Estimated by a model fitted to DFT

compound; theory; remark; ideal work of separation (W_sep) [J/m²]
Pm-3m LaSn3(100) on Pm-3m NbIr3(111); estimated r²SCAN+rVV10; -; 3.15
BaMoO3(100)/gallium arsenide (100) interface; estimated r²SCAN+rVV10; this method failed a lab check: work of separation; 1.63
Cmcm HfSi2(021) on Cmcm Sr2Ta2O7(010); estimated r²SCAN+rVV10; this method failed a lab check: work of separation; 0.44
ZrRu(111)/Y2BiO2(101) interface; estimated r²SCAN+rVV10; -; 2.27
PdCoO2(01-12)/LaCuO2(01-12) interface; estimated r²SCAN+rVV10; this method failed a lab check: work of separation; 1.56
zinc germanium arsenide (100)/copper scandium oxide (11-20) interface; estimated r²SCAN+rVV10; -; 1.13
titanium aluminide (001)/KNdS2(0001) interface; estimated r²SCAN+rVV10; this method failed a lab check: work of separation; 0.49
barium zirconate (100)/silver oxide (100) interface; estimated r²SCAN+rVV10; -; 1.78